- orthorhombic AgVO3·H2O (space group Pnma, #62), nitrogen substitutional on oxygen: ML-HSE (remark: further charges may be stable) E(0/−) - E_VBM 1.3 eV
- amorphous Be0.9Si0.1S1.1 on Ge: ML-r2SCAN with hybrid band edges (remark: a learned potential made the glass; this method failed a lab check) CBO (barrier for electrons) 2.4 eV